amorphous Y49Si45Ta6 oxynitride with 7% N was studied in ML-r²SCAN (remark: a learned potential made the glass), where its predicted band gap including tail states equals 3.9 eV.